Within ML-r2SCAN+U, Zn2In3Fe19Cu9O44 [P-3] is found to have a direction-averaged coefficient of linear thermal expansion (CLTE) at 300 K of 7.7 ppm/°C. Within ML-r²SCAN, PtRe intermetallic [P6_3/mmc] is found to have a ρ(300 K) of 20.1 μΩ cm. the CdSe/In0.5Ga0.5As0.875P0.125 heterojunction on InP(110) was studied in ML-HSE06+SOC (remark: this method failed a lab check), where its conduction band offset of In0.5Ga0.5As0.875P0.125 with respect to CdSe equals 0.03 eV. Within ML-r²SCAN, Ti5Si3 deposited on GaAs(001) is found to have a specific interface energy γi of 0.53 J/m^2. Within ML-r2SCAN+rVV10, tetragonal Zn3P2(101) on a fluorite CaF2(111) substrate (remark: this method failed a lab check) is found to have a work of interfacial separation of 0.46 J/m^2. Within an ML model of the study of a defect (r2SCAN, against HSE06's band edges), N incorporated on the O sublattice (N_O) in AgTeO3 [P2_1/m] (remark: further charges may be stable) is found to have a defect formation energy E_f (EF at midgap, most favorable chemical potentials) of 3.92 eV. ZrIr3 on InAlAs2(110) was studied in ML-r2SCAN with HSE06 band edges (remark: this method failed a lab check), where its n-type Schottky barrier height equals 0.49 eV. Ge7Sn covered by a-Al0.7B0.3O0.91N0.39 was studied in ML-r2SCAN with hybrid band edges (remark: a learned potential made the glass; this method failed a lab check), where its conduction band discontinuity (Al0.7B0.3O0.91N0.39 minus Ge7Sn) equals 3.38 eV. Within ML-r²SCAN, C at infinite dilution in zirconium [P6_3/mmc] is found to have an E_sol relative to the pure solute element of 0.24 eV. Within ML-r2SCAN+rVV10, Zr/Sr site exchange in strontium zirconium antimonide (SrZr3Sb4) [Fmmm] (charge: 0) is found to have an energy cost of swapping two nearby atoms of 0.44 eV. The (-114) surface of Nb6V2W intermetallic [P-1] was studied in ML-r²SCAN, where its surface energy equals 2.42 J/m^2. Ga(010) deposited on TiO2-terminated BaTiO3(001) (cubic perovskite type) was studied in ML-r2SCAN+rVV10 (remark: this method failed a lab check), where its work of separation (WoS) equals 1.03 J/m^2. The (110) surface of radium molybdenum oxide (RaMo3O10) [P2_1/c] (from the bulk band edges) was studied in ML-r2SCAN+U, where its E_vac − E_VBM equals 7.40 eV. The (111) surface of Ta2MoSi3 [P4/nmm] was studied in ML-r²SCAN, where its work function φ equals 4.46 eV. Within ML-HSE06, Ca2Ge [Pnma] is found to have a predicted band gap Eg of 0.74 eV. Within ML-r²SCAN, gold in ruthenium at 600 K is found to have a free energy of solute segregation to grain boundaries of -0.70 eV.